Machine-learning estimates:

With ML-DFT (r2SCAN), we obtain for the ZnSe(110)–Pt3Zn interface a γ_int of 1.07 J m-2.